The ML-estimated enthalpy of formation exhibited by C₂Cl₂O is -0.26 eV/atom. Working with HfTi₂? Remember its ML-estimated formation enthalpy is 0.00 eV/atom.